Estimates, from a fitted model

Columns: ML-estimated second-order elastic constant C12 [GPa]; ML-estimated modulus of compression [GPa]; ML-estimated formation enthalpy [eV/atom]
Al0.95Si0.05 is 57, 79, -0.06
Ni3Al2(SiN4)3 is 109, 152, -0.59
In0.96Hg0.04 is 33.5, 41.5, -0.03
Cu0.93O0.07 is 110, 140, -0.08
Ir0.9Pt0.1 is 222, 337, 0.03
Cr3Pd2Rh2Pt is 146, 194, -0.16
Bi12Zr is 27.1, 37.1, -0.07
Bi0.95Ba0.05 is 27.6, 36.8, -0.07
Mn0.34Ni0.66 is 124, 150, -0.13
Be2Na2O5Si is 55, 101, -2.86
Ag0.94Au0.06 is 92, 108, 0.00
Mg0.6Nb0.4PbO3 is 77, 109, -2.14
AlMnPd2 is 125, 141, -0.67
TbB2RhCo2 is 108, 214, -0.57
B4Hf is 101, 254, -0.62
AlPd3 is 149, 173, -0.67